Machine-learning estimates, not calculations

Compound; Functional; Remark; Interfacial work of separation [J m-2]
Cu(111)/SrMoO₄(112) interface; ML-predicted r²SCAN+rVV10; this method failed a lab check: a work of adhesion's change between two substrates; 0.7
AgMg(110)/CaTiO₃(001) interface; ML-predicted r²SCAN+rVV10; this method failed a lab check: a work of adhesion's change between two substrates; 1.09